formula; space group; case; functional; lattice thermal conductivity without isotope scattering [W m-1 K-1]
ZnLiCsSe2; I-4m2; evaluated at temperature T = 300 K; ML-DFT-r2SCAN; 2.1